{"compound": "LaScO₃(111)/RuO₂(110)", "method": "ML-r²SCAN+rVV10", "remark": "this method failed a lab check", "interfacial work of separation [J/m^2]": 2.00}
{"compound": "NaCl(100)/Ni₂Ge(100)", "method": "ML-r²SCAN+rVV10", "remark": "this method failed a lab check", "interfacial work of separation [J/m^2]": 0.66}
{"compound": "La₂Pd₂O₅(110)/TlI(111)", "method": "ML-r²SCAN+rVV10", "remark": "this method failed a lab check", "interfacial work of separation [J/m^2]": 0.94}
{"compound": "SiC(110) [F4̄3m]/Rb₂Te(110)", "method": "ML-r²SCAN+rVV10", "remark": "this method failed a lab check", "interfacial work of separation [J/m^2]": 0.79}
{"compound": "R-3m RbYS2(0001) on I4/mmm TiAl3(001), fit 3", "method": "ML-r²SCAN+rVV10", "remark": "this method failed a lab check", "interfacial work of separation [J/m^2]": 0.27}
{"compound": "P4/nmm Ba2OTe(001) on P2/c MgWO4(110)", "method": "ML-r²SCAN+rVV10", "remark": "this method failed a lab check", "interfacial work of separation [J/m^2]": 0.48}
{"compound": "I4/mmm NbGa3(001) on Pnma CaZrO3(001)", "method": "ML-r²SCAN+rVV10", "remark": "this method failed a lab check", "interfacial work of separation [J/m^2]": 1.51}
{"compound": "PbBrF(001)/LaYO₃(100)", "method": "ML-r²SCAN+rVV10", "remark": "this method failed a lab check", "interfacial work of separation [J/m^2]": 0.66}
{"compound": "I4/mmm TiGa3(112) on P4mm BaTiO3(110)", "method": "ML-r²SCAN+rVV10", "remark": "this method failed a lab check", "interfacial work of separation [J/m^2]": 1.35}
{"compound": "Cu₂MgSiS₄(010)/NaTlO₂(101̄4)", "method": "ML-r²SCAN+rVV10", "remark": "this method failed a lab check", "interfacial work of separation [J/m^2]": 0.63}
{"compound": "K(110)/MgMoN₂(101̄2)", "method": "ML-r²SCAN+rVV10", "remark": "this method failed a lab check", "interfacial work of separation [J/m^2]": 1.02}
{"compound": "CaO(100)/Cu₃PSe₄(110)", "method": "ML-r²SCAN+rVV10", "remark": "this method failed a lab check", "interfacial work of separation [J/m^2]": 0.53}
{"compound": "AlAs(110)/TaAlN₂(001) [P4/mmm] [rock salt (100)]", "method": "ML-r²SCAN+rVV10", "remark": "this method failed a lab check", "interfacial work of separation [J/m^2]": 1.34}
{"compound": "P63mc KSnAs(10-10) on P63/mmc MnTe(11-20)", "method": "ML-r²SCAN+rVV10", "remark": "this method failed a lab check", "interfacial work of separation [J/m^2]": 0.54}
{"compound": "TiAl(110)/TiSi(110)", "method": "ML-r²SCAN+rVV10", "remark": "this method failed a lab check", "interfacial work of separation [J/m^2]": 2.88}
{"compound": "BaHBr(001)/CdO(100)", "method": "ML-r²SCAN+rVV10", "remark": "this method failed a lab check", "interfacial work of separation [J/m^2]": 0.39}
{"compound": "BeS(110)/TaP(001)", "method": "ML-r²SCAN+rVV10", "remark": "this method failed a lab check", "interfacial work of separation [J/m^2]": 2.34}
{"compound": "tetragonal BaTiO₃(110)/Y₂MoO₆(100)", "method": "ML-r²SCAN+rVV10", "remark": "this method failed a lab check", "interfacial work of separation [J/m^2]": 1.38}
{"compound": "P-3m1 CaMg2As2(0001) on R-3m CdCl2(0001)", "method": "ML-r²SCAN+rVV10", "remark": "this method failed a lab check", "interfacial work of separation [J/m^2]": 0.26}
{"compound": "TaP(103)/ZrMo₂(111)", "method": "ML-r²SCAN+rVV10", "remark": "this method failed a lab check", "interfacial work of separation [J/m^2]": 4.31}
{"compound": "fcc Co(100)/ScSe(100)", "method": "ML-r²SCAN+rVV10", "remark": "this method failed a lab check", "interfacial work of separation [J/m^2]": 1.99}
{"compound": "KBr(110)/BaNiF₆(112̄0)", "method": "ML-r²SCAN+rVV10", "remark": "this method failed a lab check", "interfacial work of separation [J/m^2]": 0.37}
{"compound": "Nb₅N₆(101̄0)/Sb₂Te(0001)", "method": "ML-r²SCAN+rVV10", "remark": "this method failed a lab check", "interfacial work of separation [J/m^2]": 1.83}
{"compound": "Sn(110)/V₂O₅(001)", "method": "ML-r²SCAN+rVV10", "remark": "this method failed a lab check", "interfacial work of separation [J/m^2]": 1.06}
{"compound": "Ho₂O₃(110)/ScAl₃N₄(010) [wurtzite (11-20)]", "method": "ML-r²SCAN+rVV10", "remark": "this method failed a lab check", "interfacial work of separation [J/m^2]": 1.88}
{"compound": "AlSb(100)/SnS₂(0001)", "method": "ML-r²SCAN+rVV10", "remark": "this method failed a lab check", "interfacial work of separation [J/m^2]": 0.60}
{"compound": "Ti₄O₅(001)/ZnSnAs₂(110)", "method": "ML-r²SCAN+rVV10", "remark": "this method failed a lab check", "interfacial work of separation [J/m^2]": 1.30}
{"compound": "P-3m1 MgBr2(0001) on P63/mmc Ru(10-10)", "method": "ML-r²SCAN+rVV10", "remark": "this method failed a lab check", "interfacial work of separation [J/m^2]": 0.60}
{"compound": "IrSi(101)/LaGa₂(0001)", "method": "ML-r²SCAN+rVV10", "remark": "this method failed a lab check", "interfacial work of separation [J/m^2]": 3.14}
{"compound": "Nb(111)/BaCO₃(001)", "method": "ML-r²SCAN+rVV10", "remark": "this method failed a lab check", "interfacial work of separation [J/m^2]": 0.90}
{"compound": "Fe₂B(101)/Ba₃P₁₄(010)", "method": "ML-r²SCAN+rVV10", "remark": "this method failed a lab check", "interfacial work of separation [J/m^2]": 1.84}
{"compound": "Pbcn Mo2C(010) on P-4m2 InGaSb2(112) [zincblende (110)], fit 2", "method": "ML-r²SCAN+rVV10", "remark": "this method failed a lab check", "interfacial work of separation [J/m^2]": 2.40}